{"compound": "non-crystalline Ga/Nb/In-doped HfO2 (10 cation % Ga, 9 cation % Nb and 4 cation % In)", "method": "ML-r²SCAN+rVV10", "remark": "a learned potential made the glass", "mass per unit volume [g/cc]": 8.57}